Subject: Ti0.1Zr1.02Ir0.98Sb0.9 ML-estimated room-temperature thermal conductivity
Hi, the value is 3.90 W/(m K).